Properties predicted by machine learning for known or invented materials (not simulated directly):

Calculations on monoclinic Au8RhIr3Li32 in Pm with ML-r2SCAN meta-GGA yield an rms band velocity at the Fermi level of 4.5 ×10⁵ m/s.
Calculations on tetragonal ZnNi3Sr2Sb4 in P-4m2 with ML-r2SCAN meta-GGA yield an rms band velocity at the Fermi level of 5.3 ×10⁵ m/s.
Calculations on tetragonal ZnMo5 in P4/mmm with ML-r2SCAN meta-GGA yield an rms band velocity at the Fermi level of 5.2 ×10⁵ m/s.
Calculations on monoclinic InSr3 in P2/m with ML-r2SCAN meta-GGA yield an rms band velocity at the Fermi level of 3.0 ×10⁵ m/s.
Calculations on CuRhZn5 in I4/mmm with ML-r2SCAN meta-GGA yield an rms band velocity at the Fermi level of 9 ×10⁵ m/s.
Calculations on monoclinic ZnAu4Pd in C2/m with ML-r2SCAN meta-GGA yield an rms band velocity at the Fermi level of 11 ×10⁵ m/s.
Calculations on PrMnPb in P63/mmc with ML-r2SCAN meta-GGA yield an rms band velocity at the Fermi level of 3.2 ×10⁵ m/s.
With ML-r2SCAN meta-GGA, we obtain for monoclinic Ag4Ge in Pm an rms band velocity at the Fermi level of 8 ×10⁵ m/s.
With ML-r2SCAN meta-GGA, we obtain for rhombohedral Sc8Al5Si15W12 in R3m an rms band velocity at the Fermi level of 2.4 ×10⁵ m/s.
With ML-r2SCAN meta-GGA, we obtain for orthorhombic Rh6VSi5 in Cmmm an rms band velocity at the Fermi level of 3.6 ×10⁵ m/s.
With ML-r2SCAN meta-GGA, we obtain for rhombohedral PtFe3Zr2 in R-3m an rms band velocity at the Fermi level of 2.7 ×10⁵ m/s.
With ML-r2SCAN meta-GGA, we obtain for orthorhombic PTi2Sn in Cmcm an rms band velocity at the Fermi level of 3.2 ×10⁵ m/s.
With ML-r2SCAN meta-GGA, we obtain for orthorhombic PdNbSe2 in Pnma an rms band velocity at the Fermi level of 2.7 ×10⁵ m/s.
With ML-r2SCAN meta-GGA, we obtain for Mo16CoNi31 in Fmm2 an rms band velocity at the Fermi level of 1.9 ×10⁵ m/s.
Calculations on orthorhombic Si4Ge2P in Imm2 with ML-r2SCAN+rVV10 yield an rms band velocity at the Fermi level of 7.5 ×10⁵ m/s.
Calculations on cubic CoSrP in P213 with ML-r2SCAN meta-GGA yield an rms band velocity at the Fermi level of 2.9 ×10⁵ m/s.